Values estimated by a neural network for real and hypothetical materials (not simulated directly)

At the ML-r2SCAN with HSE06 band edges level, the titanium diantimonide/germanium(001) interface (remark: this method failed a lab check) shows an n-type SBH of 0.54 eV.